# Learned estimates of DFT results for known or invented materials (not first-principles results)

## Pnma GdScO$_{3}$(001)/Cmcm Ta$_{3}$N$_{5}$(110)
ML-r2SCAN+rVV10 results
remark: this method failed a lab check
work per unit area to separate the interface into two free surfaces: 2.05 J/m^2

## I4/mmm Na$_{2}$HgO$_{2}$(001)/Fd$\bar{3}$m Ge(100)
ML-r2SCAN+rVV10 results
remark: this method failed a lab check
work per unit area to separate the interface into two free surfaces: 0.81 J/m^2

## I4$_{1}$/amd LuPO$_{4}$(110)/Fd$\bar{3}$m La$_{2}$Zr$_{2}$O$_{7}$(110)
ML-r2SCAN+rVV10 results
remark: this method failed a lab check
work per unit area to separate the interface into two free surfaces: 0.94 J/m^2

## Pnma Pt$_{3}$Ge$_{2}$(100)/P2/c InNbO$_{4}$(110)
ML-r2SCAN+rVV10 results
remark: this method failed a lab check
work per unit area to separate the interface into two free surfaces: 1.32 J/m^2

## P63/mmc RhTe(10-10) on P-6m2 ZrTe(11-20), fit 3
ML-r2SCAN+rVV10 results
remark: this method failed a lab check
work per unit area to separate the interface into two free surfaces: 1.48 J/m^2

## P6$_{3}$/mmc La(0001)/I$\bar{4}$2d CuGaS$_{2}$(103)
ML-r2SCAN+rVV10 results
remark: this method failed a lab check
work per unit area to separate the interface into two free surfaces: 2.79 J/m^2

## P63/mmc MoS2(0001) on P63mc InN(10-10)
ML-r2SCAN+rVV10 results
remark: this method failed a lab check
work per unit area to separate the interface into two free surfaces: 0.50 J/m^2

## Pm-3m KHgF3(100) on Fm-3m Cu(111)
ML-r2SCAN+rVV10 results
remark: this method failed a lab check
work per unit area to separate the interface into two free surfaces: 1.75 J/m^2

## Pnma YScO$_{3}$(001)/P4$_{2}$/nmc HfO$_{2}$(001)
ML-r2SCAN+rVV10 results
remark: this method failed a lab check
work per unit area to separate the interface into two free surfaces: 2.68 J/m^2

## Fm$\bar{3}$m ZrO$_{2}$(110)/Pnma YF$_{3}$(010)
ML-r2SCAN+rVV10 results
remark: this method failed a lab check
work per unit area to separate the interface into two free surfaces: 1.13 J/m^2

## P$\bar{3}$m1 MgCl$_{2}$(0001)/Pnma GeS(100)
ML-r2SCAN+rVV10 results
remark: this method failed a lab check
work per unit area to separate the interface into two free surfaces: 0.22 J/m^2

## P63/mmc Ti3SiC2(0001) on P-4m2 AlInP2(112) [zincblende (110)]
ML-r2SCAN+rVV10 results
remark: this method failed a lab check
work per unit area to separate the interface into two free surfaces: 3.18 J/m^2

## R-3c AlF3(0001) on Pm-3m KZnF3(100)
ML-r2SCAN+rVV10 results
remark: this method failed a lab check
work per unit area to separate the interface into two free surfaces: 0.91 J/m^2

## Fm$\bar{3}$m Rb$_{2}$S(111)/P6$_{3}$/mmc MnAs(10$\bar{1}$1)
ML-r2SCAN+rVV10 results
remark: this method failed a lab check
work per unit area to separate the interface into two free surfaces: 0.74 J/m^2

## Pm$\bar{3}$m Ti$_{3}$InN(100)/F$\bar{4}$3m GaN(100)
ML-r2SCAN+rVV10 results
remark: this method failed a lab check
work per unit area to separate the interface into two free surfaces: 5.04 J/m^2

## P4$_{2}$/mnm IrO$_{2}$(101)/R$\bar{3}$m LiRhO$_{2}$(0001)
ML-r2SCAN+rVV10 results
remark: this method failed a lab check
work per unit area to separate the interface into two free surfaces: 1.10 J/m^2

## Pnma CaSnO$_{3}$(100)/P2$_{1}$/c Ba$_{2}$TiO$_{4}$(10$\bar{1}$), coincidence cell 2
ML-r2SCAN+rVV10 results
remark: this method failed a lab check
work per unit area to separate the interface into two free surfaces: 1.67 J/m^2

## I4/mcm Hf2Si(101) on P42/nmc ZrO2(100)
ML-r2SCAN+rVV10 results
remark: this method failed a lab check
work per unit area to separate the interface into two free surfaces: 2.18 J/m^2

## F$\bar{4}$3m CdSe(100)/P$\bar{3}$m1 La$_{2}$O$_{2}$Se(0001)
ML-r2SCAN+rVV10 results
remark: this method failed a lab check
work per unit area to separate the interface into two free surfaces: 0.66 J/m^2

## Pm$\bar{3}$m KMgF$_{3}$(110)/P4/nmm PbClF(001)
ML-r2SCAN+rVV10 results
remark: this method failed a lab check
work per unit area to separate the interface into two free surfaces: 0.47 J/m^2

## Fm$\bar{3}$m TaN(100)/Fm$\bar{3}$m YP(100)
ML-r2SCAN+rVV10 results
remark: this method failed a lab check
work per unit area to separate the interface into two free surfaces: 1.45 J/m^2

## Cmcm CaAg(010)/Pm$\bar{3}$m Mg$_{3}$NF$_{3}$(100)
ML-r2SCAN+rVV10 results
remark: this method failed a lab check
work per unit area to separate the interface into two free surfaces: 0.68 J/m^2

## Cmcm InBr (010)/Fm-3m Rb2PtCl6 (111) stack
ML-r2SCAN+rVV10 results
remark: this method failed a lab check
work per unit area to separate the interface into two free surfaces: 0.27 J/m^2

## I4$_{1}$/amd TiO$_{2}$(112)/Fm$\bar{3}$m ScB$_{12}$(100), coincidence cell 3
ML-r2SCAN+rVV10 results
remark: this method failed a lab check
work per unit area to separate the interface into two free surfaces: 2.12 J/m^2

## R$\bar{3}$m PdCoO$_{2}$(01$\bar{1}$2)/C2/c BiO$_{2}$(100)
ML-r2SCAN+rVV10 results
remark: this method failed a lab check
work per unit area to separate the interface into two free surfaces: 0.68 J/m^2

## Pna2$_{1}$ BiInO$_{3}$(010)/P$\bar{4}$m2 InGaP$_{2}$(100) [zincblende (110)]
ML-r2SCAN+rVV10 results
remark: this method failed a lab check
work per unit area to separate the interface into two free surfaces: 1.53 J/m^2

## Cmcm La$_{3}$TaO$_{7}$(001)/Pnma LaYO$_{3}$(001)
ML-r2SCAN+rVV10 results
remark: this method failed a lab check
work per unit area to separate the interface into two free surfaces: 1.95 J/m^2

## Pnma LaFeO$_{3}$(110)/P6$_{3}$/mmc WSe$_{2}$(0001)
ML-r2SCAN+rVV10 results
remark: this method failed a lab check
work per unit area to separate the interface into two free surfaces: 0.37 J/m^2

## Fm-3m BaF2(111) on P-3m1 MgBr2(0001)
ML-r2SCAN+rVV10 results
remark: this method failed a lab check
work per unit area to separate the interface into two free surfaces: 0.19 J/m^2

## Fd$\bar{3}$m LaMg$_{2}$(110)/P2$_{1}$2$_{1}$2$_{1}$ GeF$_{2}$(011)
ML-r2SCAN+rVV10 results
remark: this method failed a lab check
work per unit area to separate the interface into two free surfaces: 2.36 J/m^2

## R$\bar{3}$ Mo$_{3}$Te$_{4}$(01$\bar{1}$2)/F$\bar{4}$3m SiC(110)
ML-r2SCAN+rVV10 results
remark: this method failed a lab check
work per unit area to separate the interface into two free surfaces: 1.13 J/m^2

## Imm2 Cu$_{2}$SnTe$_{3}$(010)/R$\bar{3}$c LaAlO$_{3}$(10$\bar{1}$1), coincidence cell 4
ML-r2SCAN+rVV10 results
remark: this method failed a lab check
work per unit area to separate the interface into two free surfaces: 0.58 J/m^2